Estimates, from a fitted model

For each compound: ML-estimated thermal conductivity [W/mK]; ML-estimated formation enthalpy [eV/atom]; ML-estimated volume per atom [Å³]; ML-estimated Debye temperature Θ_D [K]
CeNiP 3.3 -1.3 18.38 322